{"compound": "Rb2SbCl3F2", "space_group": "P-1", "method": "ML-r2SCAN+rVV10", "rigidity modulus [GPa]": 8.6}
{"compound": "GaSc4Si3", "space_group": "I4/mcm", "method": "ML-DFT-r2SCAN", "rigidity modulus [GPa]": 57}
{"compound": "ReRb2Cl6", "space_group": "Fm-3m", "method": "ML-r2SCAN+rVV10", "rigidity modulus [GPa]": 9.8}
{"compound": "PbMnRh2", "space_group": "I4/mmm", "method": "ML-DFT-r2SCAN", "rigidity modulus [GPa]": 64}
{"compound": "H6C6N2O3", "space_group": "P-6m2", "method": "ML-r2SCAN+rVV10", "rigidity modulus [GPa]": 8.4}
{"compound": "Au3Zn2AlTi12N6", "space_group": "P-43m", "method": "ML-DFT-r2SCAN", "rigidity modulus [GPa]": 98}
{"compound": "Al6CrHf17", "space_group": "Amm2", "method": "ML-DFT-r2SCAN", "rigidity modulus [GPa]": 62}
{"compound": "Co2Zn16As17", "space_group": "P-3m1", "method": "ML-DFT-r2SCAN", "rigidity modulus [GPa]": 30.4}